Machine-learning estimates (not simulated directly).

N$_{4}$H$_{6}$Cl$_{4}$ [Pbcm] / ML-r2SCAN+rVV10 / incompressibility K 20 GPa
scandium tantalate [P2$_{1}$/c], for T = 300 K / ML-r2SCAN meta-GGA / lattice thermal conductivity at a grain size of 100 nm 7 W/mK
Au$_{7}$Ag$_{7}$Fe$_{4}$ [Pnma] / ML-r2SCAN meta-GGA / total DOS at the Fermi energy 0.39 per eV per atom
Y$_{2}$Si$_{5}$ [R$\bar{3}$m] / ML-r2SCAN meta-GGA / crystal density 3.8 g/cm³
SnHf$_{3}$O$_{8}$ [P$\bar{4}$3m] / ML-r2SCAN shifted to the HSE06 gap / lowest photon energy with direct absorption coefficient α$_{dir}$ ≥ 1 μm⁻¹ 5.9 eV
Mg$_{3}$AsN [Pm$\bar{3}$m] / ML-r2SCAN meta-GGA / polaron-renormalised hole mass 0.6 m_e
Ca$_{4}$Sr$_{2}$Na$_{2}$Cs$_{4}$O$_{9}$ [P2$_{1}$/c] / ML-r2SCAN meta-GGA / predicted direct band gap deformation potential ∂E$_{g}$,dir/∂ln V -5.2 eV
CdIn2Se3 [P3m1] / ML-r2SCAN meta-GGA / net magnetization 0.00 μB per atom
Ag2PdZn [Amm2] / ML-r2SCAN meta-GGA / ε″ (interband, 1.5 eV) 12
H24C21N4O7 [Cmc21], (511) surface / ML-r2SCAN+rVV10 / predicted band gap energy at the crystal face 2.5 eV
RuCuO$_{3}$ [R3c] / ML-r2SCAN meta-GGA / energy gain of the FM state over the most stable alternative spin configuration -7 meV per magnetic atom
SrTlSBr [R3m] / ML-r2SCAN + SOC / spin-orbit-induced spin splitting in the conduction band 84 meV